Surrogate-model predictions

Crystal; Method; Ideal work of separation [J m-2]
Ni2B(101) covered by Ac(111); ML-r²SCAN+rVV10; 3.27
hexagonal MoS2(0001) covered by AlN(0001)B; ML-r²SCAN+rVV10; 0.63